A fitted model's guesses.

ML-HSE06 predicts that Pd4Nb2ZrSb4 in I-42m has an estimated band gap of 0.92 eV.
ML-r²SCAN predicts that Pd2ZnMn2CaF16 in P2 has a mean electron effective mass of 4.4 m_e.
ML-r2SCAN with HSE06 band edges gives LuSi on diamond(001) (remark: this method failed a lab check) an electron barrier of 4.32 eV.
ML-r2SCAN with HSE06 band edges predicts that AlGaSb2 (110) contacted by Ni2Ga3 (remark: this method failed a lab check) has an electron barrier of 0.43 eV.
an ML model of a dielectric-dependent hybrid + spin-orbit coupling predicts that β-Al1.5In0.5O3/β-Al1.25Ga0.75O3 on β-Al0.25In0.25Ga1.5O3(010) (remark: this method failed a lab check) has an electron barrier from the first layer into the second of 0.42 eV.
ML-r²SCAN predicts that amorphous Fe51Co20B19Mo10 (remark: a learned potential made the glass; the modulus is about 15% above a fully relaxed glass's) has a Young's modulus of 175 GPa.
ML-r2SCAN+rVV10 gives SnDy2Ce2CaSe8 in R3 a hole mass of 14.5 m_e.
ML-r2SCAN+rVV10 with HSE06 band edges gives the point defect Al_In in InCdAgSe3 in Cm (in the growth that favours it most) (remark: further charges may be stable) a formation energy with Fermi level in mid gap of 0.09 eV.
ML-r²SCAN gives Ga16Al3ZrHf3Y3 in Pmn21 a bulk modulus of 97 GPa.
ML-r²SCAN predicts that a film of Cr3Ni on HfSiO4 (remark: a learned potential made the glass; this method failed a lab check) has an effective work function of 4.31 eV.
an ML model of a learned potential gives melt-quenched amorphous GeAsS (atomic ratio Ge:As:S = 28:25:47) a density of 3.36 g/cm³.
ML-HSE06 + spin-orbit coupling gives the InxAl1−xP (x = 0.6875)/In0.625Al0.125Ga0.25As heterojunction grown on InP(001) (remark: this method failed a lab check) a hole barrier from the first layer into the second of -0.45 eV.
ML-r²SCAN predicts that a neutral Pb vacancy in Ba2Ag7Pb12 in P-6m2 (Pb-rich) has a formation energy of 0.38 eV.
ML-r²SCAN predicts that MnP4 in Pnnm has a mean linear thermal expansion at 300 K of 6.8 ppm/K.
ML-HSE06 + spin-orbit coupling predicts that the In0.9375Al0.0625As0.9375Sb0.0625/InAs0.0625P0.4375Sb0.5 heterojunction grown on GaSb(001) (remark: this method failed a lab check) has an electron barrier from the first layer into the second of 0.40 eV.
ML-r2SCANh gives YZn2PN4 in P1 (remark: without LO-TO splitting) a highest zone-center phonon frequency of 954 cm-1.
ML-r²SCAN predicts that VNb3 in Fm-3m has a bulk modulus of 157 GPa.
ML-HSE06 gives the point defect S_F in cryolite-type sodium hexafluoroscandate (remark: further charges may be stable) a transition level above valence band (0/-1) of 5.04 eV.
ML-r²SCAN gives LuMo(PO4)3 in P21/c a mean electron effective mass of 4.9 m_e.
ML-r2SCAN+rVV10 predicts that melt-quenched amorphous GeAsSbTe (atomic ratio Ge:As:Sb:Te = 34:7:26:33) (remark: a learned potential made the glass) has a density of 5.66 g/cm³.
ML-r2SCAN with hybrid band edges predicts that 4H-SiC covered by Dy0.6In0.4O1.5 (remark: a learned potential made the glass; this method failed a lab check; 4f levels left out) has an electron barrier of -1.22 eV.
ML-r2SCAN with HSE06's shift gives melt-quenched amorphous SbPSe (atomic ratio Sb:P:Se = 19:22:59) (remark: a learned potential made the glass; this method failed a lab check) an estimated Tauc gap of 1.52 eV.
an ML model of the study of a defect (r2SCAN, against HSE06's band edges) gives the point defect Pd_i in barium orthogermanate in Pna21 (remark: further charges may be stable) a defect's formation energy in mid-gap, under the growth that favours it of 2.89 eV.
ML-r2SCAN+rVV10 predicts that melt-quenched amorphous AsSe (atomic ratio As:Se = 54:46) (remark: a learned potential made the glass) has a Young's modulus of 16.5 GPa.
ML-r2SCAN+rVV10 with HSE06 band edges gives PdS2 monolayer contacted by Au (111) (remark: this method failed a lab check) an electron barrier of 0.59 eV.
ML-r2SCAN with hybrid band edges predicts that InGaAs2 covered by Y0.8Sm0.2O1.5 (remark: a learned potential made the glass; this method failed a lab check; 4f levels left out) has an electron barrier of 2.50 eV.
ML-r²SCAN gives a (21-30) slab of In3N in P63/m a work function of 3.86 eV.
ML-r²SCAN gives melt-quenched amorphous Al–Ba–O–N (45.2 at.% Al, 2.9 at.% Ba, 14.5 at.% O and 37.4 at.% N) (remark: a learned potential made the glass) a static dielectric constant of 10.3.
ML-r²SCAN gives a (100) slab of IrOs4Ta2ScB2 in P4/mbm a surface energy of 3.03 J/m2.
an ML model of the study of adsorption in HSE06 (starting from r2SCAN's structures) gives a (10-10) slab of Nb2SiCo in P63/mmc an adsorption energy of H by HSE06 of -1.01 eV.
ML-r2SCAN+rVV10 predicts that amorphous Fe75Al25 oxynitride with 37% N (remark: a learned potential made the glass) has a formation energy of -1.57 eV/atom.
ML-r2SCAN+rVV10 predicts that Sn2TlBr5 in I4/mcm has a bulk modulus of 19.8 GPa.